Ca3NiRh8 (space group R3m) / ML-r2SCAN / solar absorptance at zero transmittance 29 %
Zr9ScNi2N5 (space group Pm-3m) / ML-r2SCAN / maximum local moment m_max 0.5 μB
SmPtSbO6 (space group P312) / ML-r2SCAN / maximum e31,f 0.5 C/m2
AgTi2(AsO4)3 (space group P3) / ML-r2SCAN / averaged LO-phonon energy ELO 62 meV
Ca3C (space group P63/mcm) / ML-r2SCAN+rVV10 / ωp,min 2.2 eV
KMnCl3·2H2O (space group P-1), temp. 300 K / ML-r2SCAN+U / lattice contribution to the thermal diffusivity 0.6 mm²/s
Mg2SbSi2 (space group C2/m) / ML-r2SCAN / bulk resistivity × electron mean free path 40 ×10⁻¹⁶ Ω m²
Zn2MgN3 (space group Cmc21) / ML-r2SCAN / bulk-to-shear modulus ratio 2.9
RbErTe2 (space group R-3m), vacant Er site, defect formation energy minimized over growth conditions / ML-r2SCAN+rVV10 with HSE06 band edges (remark: further charges may be stable) / defect formation energy ΔHD,q (q = 0, EF = EV) 2.4 eV
Y5Co (space group Cmcm) / ML-r2SCAN / magnetisation μ0M 0.02 T
SrAc2ZnS5 (space group I4/mcm) / ML-r2SCAN+rVV10 shifted to the HSE06 gap / estimated absorption edge offset above Eg 0.74 eV
Ni(111) bonded to AlF3(01−12) (rhombohedral trifluoride structure) / ML-r2SCAN+rVV10 (remark: this method failed a lab check) / Young–Dupré contact angle 146 °
Ca3ZrGe3TeO14 (space group R-3m) / ML-r2SCAN shifted to the HSE06 gap + SOC / refractive index in the long-wavelength limit 1.9
orthorhombic Sc2Te3(001) with a tetragonal TiAl3(101) overlayer / ML-r2SCAN+rVV10 / shortest film–substrate distance 2.7 Å
AgInHfS3 (space group P21/m) / ML-r2SCAN+rVV10 / theoretical density 6.2 g/cm^3
LiEuV4O12 (space group C2/c) / ML-r2SCAN shifted to the HSE06 gap / birefringence (λ = 589 nm) 0.07
Ag2CF (space group P2/m) / ML-r2SCAN / maximum plasma frequency 5.5 eV
Sr3B2N4 (space group Immm) / ML-r2SCAN shifted to the HSE06 gap / refractive index n (λ = 589 nm) 2.1
Ag4Fe2InGdO8 (space group C2/m) / ML-r2SCAN / maximum local moment m_max 7 μB
Ba2CaPd4Sn3 (space group C2221) / ML-r2SCAN / reflectivity for light of wavelength 450 nm 38 %
MgCd4Ni2Pd (space group Pnma) / ML-r2SCAN / CIELAB lightness L* 79
Fe0.69Ta0.11Si0.2 glass / ML-r2SCAN (remark: a learned potential made the glass) / bond length averaged over all bonds 2.62 Å
Rb3ReO5 (space group P-3) / ML-r2SCAN / highest LO phonon frequency at Γ 916 cm-1
cesium monoxide (space group R-3m) / ML-r2SCAN / bulk modulus 15 GPa
In3Ga12Si (space group P4/mmm) / ML-r2SCAN / solar absorptance at zero transmittance 11 %
SrCoRhO6 (space group R-3c) / ML-r2SCAN+U and HSE06 / C11 230 GPa
NaRaBi (space group P-62m), temp. 300 K / ML-r2SCAN+rVV10 / cutoff frequency for 90% of the phonon heat transport 61 cm-1
SrCrF6 (space group C2/m) / ML-r2SCAN+U / energy separation to the next valence band of the same spin 0.06 eV
ordered MgTe0.5Se0.5 (space group R-3m) / ML-r2SCAN shifted to the HSE06 gap / refractive index perpendicular to the c axis at 589 nm 2.8
Gd11Sc5O24 (space group C2/m), temp. 300 K / ML-r2SCAN / median relaxation time τ of the heat carriers 26 ps
V6CoAs (space group Pm-3) / ML-r2SCAN / max. atomic-sphere spin moment ms 1.1 μB
LaAgTa2O7 (space group I-4m2) / ML-r2SCAN / highest LO phonon frequency at Γ 924 cm-1